# Values estimated by a neural network (not first-principles results)

With ML-DFT (r2SCAN), we obtain for TiV5Ru2 [P-4m2] a modulus of rigidity of 90 GPa. Calculations on Ta5As4 on diamond(001) with ML-DFT (r2SCAN) yield an interface energy per unit area of 4.33 J/m^2.